Q: What does ML-r2SCAN+rVV10 give for melt-quenched amorphous As49S43Se8 (remark: a learned potential made the glass)?
A: The density is 3.52 g/cm³.

Task: estimate the ML-r2SCANh result for InH8C17N9 (I41/acd).
Answer: electronic permittivity 2.68

Q: What does ML-r2SCAN give for the (110) facet of strontium lutetium niobium oxide (Sr2LuNbO6) (Fm-3m)?
A: The surface energy is 1.28 J/m2.

Task: estimate the ML-r2SCAN+rVV10 result for amorphous Si50Hf34Al16 oxynitride with 12% N (remark: a learned potential made the glass).
Answer: formation energy -2.97 eV/atom

Task: estimate the ML model of a dielectric-dependent hybrid with spin–orbit coupling result for the CaSnO3/NaSbO3 heterojunction on a (001) CaTiO3 substrate (remark: this method failed a lab check).
Answer: electron barrier from the first layer into the second -1.81 eV

Q: What does ML-r2SCAN+rVV10 give for the (112) facet of scandium barium telluride (Sc10Ba3Te3) (I41/a)?
A: The surface energy is 0.83 J/m2.

Task: estimate the ML-r2SCAN+U result for sodium thallium chromium fluoride (Na2TlCrF8) (Cmmm).
Answer: shear modulus 20.4 GPa

Q: What does ML-r2SCAN give for O6 Te2 Th1 (P42/mnm)?
A: The predicted band gap is 2.68 eV.